lead bismuth telluride (Pb3Bi2Te6) [Cmcm] by ML-r2SCAN+rVV10 (remark: without LO-TO splitting) -> highest-frequency Γ mode without LO–TO splitting 136 cm-1
Al2Ga16Cu6GePd7 [P4/mmm] by ML-r2SCAN (remark: without LO-TO splitting) -> highest-frequency Γ mode without LO–TO splitting 270 cm-1